Predictions of a model fitted to DFT for known or invented materials

amorphous Al0.74Si0.26 by ML-DFT (r2SCAN) (remark: a learned potential made the glass) => ΔE_form 0.07 eV per atom
Mg3ZrSnB2O10 (space group R3) by ML-DFT (r2SCAN) => formation enthalpy -2.81 eV per atom
Ca2BiTaO6 (space group P21), (101) surface by ML-DFT (r2SCAN) => E_surf 0.94 J m-2
Y12Ni5Zn (space group Immm) by ML-DFT (r2SCAN) => unscreened plasma frequency 1.60 eV
Ti3Au/6H-SiC(0001) Schottky contact by ML-r2SCAN with HSE06 band edges (remark: this method failed a lab check) => electron Schottky barrier 0.76 eV
NaBaGaS3 (space group Pnma) by ML-TASK => predicted bandgap energy 3.79 eV
Fe3Cu4 (space group P321) by ML-DFT (r2SCAN) => unscreened plasma frequency 5.85 eV
bilayer of Mg2Al2S5 by ML-r2SCAN+rVV10 (remark: this method failed a lab check) => work of separation 0.246 J m-2
AgVMoTeO8 (space group P-1), temperature: 300 by ML-DFT (r2SCAN) => mean κ_lat at room temperature with no phonon–isotope scattering (r2SCAN phonon BTE) 1.18 W m-1 K-1
amorphous boron-carbon-hydrogen (53 at.% B, 42 at.% C and 5 at.% H, density 2.496 g/cm³) by ML-r2SCAN+rVV10 (remark: a learned potential made the glass) => Young modulus 351 GPa
Cd7ZnTe8 (space group F-43m), Li dopant on a Cd site (Li_Cd) by ML-hybrid DFT (HSE06) (remark: further charges may be stable) => (0/-) thermodynamic transition level above the valence band edge 0.06 eV
Sm/AlN(000-1) Schottky contact by ML-DFT (r2SCAN) => interfacial energy per unit area (γ_int) 0.55 J m-2
WSSe monolayer (S side down) contacted by Zn(0001) by ML-r2SCAN+rVV10 with HSE06 band edges (remark: this method failed a lab check) => electron Schottky barrier 0.37 eV
CuPd4Al(1 0 1) (space group I4/mmm) by ML-DFT (r2SCAN) => electron work function 4.64 eV
apatite-type Sr5(AsO4)3F by ML-hybrid DFT (HSE06) => high-frequency dielectric constant 2.77
Cu5HfO4(AlO3)2 (space group Pnma), (010) surface by ML-r2SCAN+U => valence band maximum below the vacuum level 6.16 eV
sodium metavanadate (space group Cmm2) by ML-r2SCAN+rVV10 => formation enthalpy -2.47 eV per atom
indium monotelluride (space group R3m), I dopant on a Te site (I_Te), in the growth that favours it most by ML-r2SCAN+rVV10 with HSE06 band edges (remark: further charges may be stable) => formation energy with the Fermi level at midgap 0.87 eV
cadmium metatantalate (space group Pnma) by ML-DD-RSH-CAM with spin-orbit coupling => predicted bandgap energy 5.57 eV
BaGeF6(10-10) on a MnSe(100) substrate by ML-r2SCAN+rVV10 (remark: this method failed a lab check) => work of separation 0.32 J m-2
PtHf2S5 (space group P1) by ML-r2SCAN+rVV10 => formation enthalpy -1.40 eV per atom
amorphous S0.34Se0.33Si0.2As0.13 by ML-r2SCAN+D3 (remark: a learned potential made the glass) => energy of formation per atom -0.33 eV per atom
amorphous Hf0.78Al0.22O1.89 by ML-DFT (r2SCAN) (remark: a learned potential made the glass) => static relative permittivity 17.1
MnH2F4 (space group Pm-3) by ML-r2SCAN+U+rVV10 => conduction-band effective mass 0.56 m0
platinum, dilute Ga impurity by ML-DFT (r2SCAN) => solution enthalpy referenced to the pure solute element -1.84 eV
Ag2SO4 (space group Fd-3m) by ML-DFT (r2SCAN) => total (electronic + ionic) dielectric constant 10.5
WSe2 monolayer contacted by Ti(10-11) by ML-r2SCAN+rVV10 with HSE06 band edges (remark: this method failed a lab check) => electron Schottky barrier 0.78 eV
LiZr4N5 (space group I4/m) by ML-r2SCAN, quasi-harmonic to first order => r²SCAN orientation-averaged coefficient of linear thermal expansion at room temperature 7.9 ppm/K
Ir8Be (space group I4/mmm) by ML-DFT (r2SCAN) => formation enthalpy -0.05 eV per atom
In0.875Al0.125P/In0.1875Al0.8125As0.8125Sb0.1875, strained to InAs (110) by ML-HSE06 + spin-orbit coupling (remark: this method failed a lab check) => conduction band offset Ec(second layer) − Ec(first layer) 0.49 eV
Hf3O2S4 (space group C2/m), (001) surface, from the bulk band edges by ML-DFT (r2SCAN) => valence band maximum below the vacuum level 6.71 eV
LuHf2Ni3O10 (space group P21) by ML-r2SCAN+U => conduction-band effective mass 2.44 m0